These calculated values have been blurred a little, so none is exact.

With approximate r2SCAN meta-GGA, the upper limit of the migration energy within the (0 0 1) plane for diffusion of O-site Cl via O vacancies in β-Ga2O3 (singly positive) is 4.22 eV.
Using approximate LDA (VASP, on a learned potential's structure), we find that the GB segregation energy E_seg per defect for the Ir Σ11(113) GB with P substituted at its most open site is -1.44 eV.
Note on substitutional Ga at Ge site 15, coordinated by 6 Ti, 1 Ge and 1 Si, on the film side of the a-Ti0.50(Si,Ge)0.50/Si0.5Ge0.5 interface (wide sample 3): electron Schottky barrier shift ΔφBn with approximate HSE06 + SOC is about 0.1 eV.
Method: approximate r²SCAN+rVV10 with HSE06 band edges; property: valence band discontinuity ΔEv (positive if higher in HfS3); structure: a bilayer with In2Se3-oct on top of HfS3 (remark: this method failed a lab check: barrier for holes); value: about -0.14 eV.
In this work, the (+2/0) level relative to the valence band maximum for C on Al's site next to interstitial H in alpha-Al2O3 (R-3c) (remark: C_Al–H_i(+2) may not be converged) at the approximate HSE06 hybrid DFT level is about 3.55 eV.
For the Ge0.875Si0.125/Ge0.25Si0.75 interface (substrate: Si0.75Ge0.25(001)), the approximate HSE06 + SOC valence band discontinuity ΔEv (positive if higher in Si0.125Ge0.875) is 0.9 eV.
What does approximate r2SCAN meta-GGA give for the relative energy of an interstitial in bulk silicon (main interface site as zero) of Mg_Ge or Mg_Si at the Si0.75Ge0.25/Si(110) interface (1.19×10¹⁴/cm²) (remark: another sort of site lies lower; the alloy is an ordered stand-in)? 0.04 eV.
If approximate LDA (VASP, on a learned potential's structure, mesh ang: 32) is used for a Σ3(111) grain boundary in Rh with P at interstitial site 1, the resulting GB segregation energy E_seg per defect is -0.40 eV.
For the E_seg relative to the bulk of substitutional B on Si site 3 (2 Ti and 3 Si neighbors) in layer 1 of the a-Ti0.50Si0.50/Si interface (sample 15), approximate r²SCAN (Ansatz, on VASP's structure) yields -0.5 eV.
The table lists the approximate HSE06 hybrid DFT metastable (0/-1) level's depth below the conduction band minimum for B on C's site next to interstitial C in 4H-SiC (P63mc) as about 0.6 eV.
